Estimated by a model fitted to DFT

rhombohedral MoS$_2$(0001) covered by fcc Cu(110); estimated r2SCAN+rVV10 (remark: this method failed a lab check: work of separation); ideal work of separation: 1.17 J/m²
Pbcn CaNb2O6(100) on Pnma LaInO3(110); estimated r2SCAN+rVV10; ideal work of separation: 1.6 J/m²
β-PbF$_2$(110) covered by tetragonal FeNi(001); estimated r2SCAN+rVV10 (remark: this method failed a lab check: work of separation); ideal work of separation: 1.14 J/m²
P63/mmc Zn(10-10) on P42/mnm RuO2(101); estimated r2SCAN+rVV10; ideal work of separation: 1.57 J/m²
L10 NbIr(110) covered by trigonal Sc$_2$C(01$\bar{1}$1); estimated r2SCAN+rVV10; ideal work of separation: 3.48 J/m²
4H-CdBr$_2$(0001) [4H polytype] covered by CsCl-type NdCd(111); estimated r2SCAN+rVV10 (remark: this method failed a lab check: work of separation); ideal work of separation: 0.94 J/m²
P-62m TaN(10-11) on Pm-3m TiRe(110); estimated r2SCAN+rVV10; ideal work of separation: 4.29 J/m²
tetragonal Dy$_2$O$_2$Te(101) covered by wurtzite-stannite Cu$_2$MgSiSe$_4$(010); estimated r2SCAN+rVV10; ideal work of separation: 0.64 J/m²
Ir(001) on SnO2(101) (rutile structure); estimated r2SCAN+rVV10 (remark: this method failed a lab check: a work of adhesion's change between two substrates); ideal work of separation: 2.35 J/m²
orthorhombic PtF$_4$(010) covered by InSe(0001) [P6$_3$/mmc]; estimated r2SCAN+rVV10; ideal work of separation: 0.39 J/m²
Fd-3m LiGa(110) on Fm-3m Ir2P(111); estimated r2SCAN+rVV10; ideal work of separation: 2.82 J/m²
CsCl-type SmRh(110) covered by hexagonal PdTe(10$\bar{1}$1); estimated r2SCAN+rVV10; ideal work of separation: 2.05 J/m²
face-centered cubic Ag(100) covered by C15 MgCu$_2$(111); estimated r2SCAN+rVV10; ideal work of separation: 2.38 J/m²
Zr(0001)–ZnWO$_4$(010) interface; estimated r2SCAN+rVV10 (remark: this method failed a lab check: a work of adhesion's change between two substrates); ideal work of separation: 2.98 J/m²
hexagonal PtSb(10$\bar{1}$0) covered by rhombohedral Y$_2$C(10$\bar{1}$4); estimated r2SCAN+rVV10; ideal work of separation: 2 J/m²
orthorhombic RuSb$_2$(010) covered by tetragonal LaOF(100); estimated r2SCAN+rVV10; ideal work of separation: 0.67 J/m²
orthorhombic Ba$_2$ZnAs$_2$(010) covered by tetragonal BPO$_4$(100); estimated r2SCAN+rVV10; ideal work of separation: 0.59 J/m²
P63/mmc Cd(10-10) on Pnma GdGaO3(110); estimated r2SCAN+rVV10 (remark: this method failed a lab check: work of separation); ideal work of separation: 0.67 J/m²
cubic Co$_2$MnGa(111) covered by L21 Co$_2$FeAl(100); estimated r2SCAN+rVV10; ideal work of separation: 5.01 J/m²
Li(110)–Al-terminated Nb$_2$AlC(0001) interface; estimated r2SCAN+rVV10 (remark: this method has passed no lab check, and failed one on pairs that react); ideal work of separation: 2.07 J/m²
trigonal Ag$_2$F(01$\bar{1}$1) covered by hexagonal AlB$_2$(0001); estimated r2SCAN+rVV10; ideal work of separation: 2.31 J/m²
L10 MnPt(001) covered by cubic Ca(111); estimated r2SCAN+rVV10; ideal work of separation: 2.82 J/m²
tetragonal BiOBr(001) covered by L10 NbIr(110); estimated r2SCAN+rVV10 (remark: this method failed a lab check: work of separation); ideal work of separation: 0.84 J/m²
tetragonal SnO(001) covered by cubic ZrMo$_2$(100); estimated r2SCAN+rVV10 (remark: this method failed a lab check: work of separation); ideal work of separation: 1.62 J/m²